Properties predicted by machine learning for possibly hypothetical materials

* Ca$_2$GeS$_4$ (No. 62), temp. 300 K: ML-r2SCAN k$_L$ (no isotope scattering) 3.8 W/(m·K)